Estimated by a model fitted to DFT

Calculations on VB(111) on Zn(0001) with surrogate r2SCAN+rVV10 yield a work of separation per unit area of 2.58 J m⁻².

With surrogate r2SCAN+rVV10, we obtain for InTaO4(110) on Sr3BiN(110) a work of separation per unit area of 1.87 J m⁻².

With surrogate r2SCAN+rVV10, we obtain for SrSn(001) on Au(111) a work of separation per unit area of 1.71 J m⁻².

With surrogate r2SCAN+rVV10, we obtain for Al(100) on ScSe(100) a work of separation per unit area of 1.47 J m⁻².